Rough figures, taken from calculations and perturbed at random

At the approximate HSE06 level, the barium-tungsten pair (Ba_Hf–W_Hf) in monoclinic HfO2 (P21/c) (remark: the host may rearrange around Ba_Hf–W_Hf(+3); the host may rearrange around Ba_Hf(+1); a lower state of Ba_Hf(+1) may be missing) shows a binding energy Eb (positive means attraction) for (Ba_Hf-W_Hf)^+3 from Ba_Hf^+1 + W_Hf^+2 of -1.07 eV.
According to approximate HSE06, the magnesium-vacancy pair (Mg_Al–V_Al) in theta-Al2O3 (C2/m) (remark: Mg_Al–v_Al(-4) may not be converged; Mg_Al–v_Al can rearrange into a lower defect; v_Al(-3) may not be converged) has a binding energy Eb (positive means attraction) for EF = Ev + Eg/2 of -0.76 eV.
According to approximate HSE06, a nitrogen vacancy (V_N) in wurtzite AlN (P63mc) has a (+1/0) donor level above the valence band of 4.16 eV.
At the approximate HSE06 level, the copper-nitrogen pair (Cu_Zn–N_O) in wurtzite ZnO (P63mc) shows a binding energy Eb (positive means attraction) for n-type limit, EF = Ec of -0.17 eV.
According to approximate HSE06, the fluorine-vacancy pair (F_O–V_O) in tetragonal GeO2 has a (+1/0) donor level above the valence band of 3.66 eV.
At the approximate HSE06 level, Zr on Si's site next to interstitial O in α-quartz SiO2 (P3221) shows a binding energy Eb (positive means attraction) for neutral pair from neutral constituents of 0.81 eV.
At the approximate HSE06 level, the nitrogen-scandium pair (N_O–Sc_Zr) in m-ZrO2 shows a binding energy Eb (positive means attraction) for (N_O-Sc_Zr)^-2 from N_O^-1 + Sc_Zr^-1 of -0.16 eV.
At the approximate HSE06 level, B on N's site next to Mg on B's site in h-BN (P63/mmc) (remark: B_N–Mg_B(-3) has rearranged away from the named sites; B_N–Mg_B(-3) may not be converged) shows a binding energy Eb (positive means attraction) for (B_N-Mg_B)^-3 from B_N^-2 + Mg_B^-1 of -0.32 eV.
At the approximate HSE06 level, In on Ge's site next to a vacancy of Ge in diamond-cubic Ge (Fd-3m) shows a binding energy Eb (positive means attraction) for (In_Ge-V_Ge)^-1 from In_Ge^-1 + V_Ge^0 of 1.8 eV.
According to approximate HSE06, the phosphorus-phosphorus pair (P_Te–P_Te) in sphalerite-type CdTe (remark: a lower state of P_Te–P_Te(+1) may be missing) has a (+2/+1) double donor level above the valence band of 0.26 eV.
According to approximate HSE06, S on Si's site next to interstitial Ni in diamond cubic Si (Fd-3m) (remark: S_Si–Ni_i(-1) has rearranged away from the named sites; S_Si–Ni_i(-2) has rearranged away from the named sites; at or just beyond a band edge in HSE06) has a (-1/-2) double acceptor level above the valence band of 1.16 eV.
According to approximate HSE06, the silicon-titanium pair (Si_Hf–Ti_Hf) in HfSiO4 (I41/amd) has a (+1/0) donor level above the valence band of 1.17 eV.
At the approximate r²SCAN level, La_i diffusion in rock-salt MgO (q = +3) (remark: In r2SCAN a form with the displaced host atom further from the guest, or the host further rearranged, lies up to 0.9 eV below the lowest compact form; The r2SCAN search in 128 sites also met a path whose top is at only about 2.7 eV) shows a 3D migration barrier of 4.75 eV.
At the approximate HSE06 level, C on N's site next to Mn on Ga's site in wurtzite GaN (P63mc) shows a binding energy Eb (positive means attraction) for (C_N-Mn_Ga)^+1 from C_N^0 + Mn_Ga^+1 of 1.52 eV.
According to approximate HSE06, the nitrogen-fluorine pair (N_O–F_i) in bixbyite In2O3 (remark: N_O–F_i(+3) can rearrange into a lower defect; N_O–F_i(+3) is lower with its parts further apart; N_O–F_i(+1) can rearrange into a lower defect; the host may rearrange around N_O–F_i(+1); N_O–F_i can rearrange into a lower defect) has a (+3/+1) transition level above the valence band of 1.87 eV.
According to approximate r²SCAN, Mn_i diffusion in 4H-SiC (q = +2, unpaired electrons: 5) has a 2D migration barrier in the (0 0 1) plane of 2.67 eV.
According to approximate r²SCAN, diffusion of the Pt_Nb-V_Nb complex in bcc Nb has a 3D migration barrier of 1.35 eV.
According to approximate HSE06, the aluminum-arsenic pair (Al_C–As_C) in diamond (C) has a binding energy Eb (positive means attraction) for (Al_C-As_C)^+2 from Al_C^+1 + As_C^+1 of 0.43 eV.